Surrogate-model predictions

Task: estimate the surrogate HSE06 result for W on Hf's site next to W on Hf's site in monoclinic HfO2.
Answer: fixed-charge binding energy for W_Hf(+1) + W_Hf(+1) → W_Hf–W_Hf(+2) 0.09 eV